{"formula": "La5Mn2B6", "sg": "R-3m", "case": "La–Mn exchange defect, charge: 0", "xc": "ML-DFT-r2SCAN", "swap energy ΔE_swap for two nearby atoms [eV]": 3.03}
{"formula": "In0.125Al0.875As/In0.875Ga0.125As0.4375P0.5625 on InSb(001)", "xc": "ML-HSE06+SOC", "remark": "this method failed a lab check", "Ev(In0.125Al0.875As) - Ev(In0.875Ga0.125As0.4375P0.5625) [eV]": -0.05}
{"formula": "monolayer PdSe2 on Cu(111)", "xc": "ML-r2SCAN+rVV10 with HSE06 band edges", "remark": "this method failed a lab check", "Ec − EF at the interface [eV]": 0.91}
{"formula": "SrFeCo(AsO4)2", "sg": "P-1", "xc": "ML-PBEsol+U", "high-frequency relative permittivity": 3.71}